Surrogate-model predictions

At the ML-predicted r2SCAN+rVV10 level, cubic SrCl$_2$(111) on top of ε-GaSe(0001) shows a separation work of 0.18 J/m².
At the ML-predicted r2SCAN+rVV10 level, P4132 Mo3Al2C(100) on Pm-3n V3Sb(100) shows a separation work of 4.69 J/m².
At the ML-predicted r2SCAN+rVV10 level, C15 ScNi$_2$(111) on top of tetragonal Zr$_2$Si(101) shows a separation work of 3.82 J/m².
According to ML-predicted r2SCAN+rVV10, Fm-3m Ca(100) on P42/mnm IrO2(110) has a separation work of 3.86 J/m².
According to ML-predicted r2SCAN+rVV10, orthorhombic SrSn(010) on top of CaCu5-type ThIr$_5$(10-10) has a separation work of 2.43 J/m².
According to ML-predicted r2SCAN+rVV10, antifluorite Be$_2$C(111) on top of hexagonal LiO(0001) has a separation work of 3.05 J/m².
At the ML-predicted r2SCAN+rVV10 level, β-W(100) on top of hexagonal Re(10-11) shows a separation work of 6.44 J/m².
At the ML-predicted r2SCAN+rVV10 level, hexagonal LaZn$_5$(0001) on top of cubic ZrRh$_3$(111) shows a separation work of 3.91 J/m².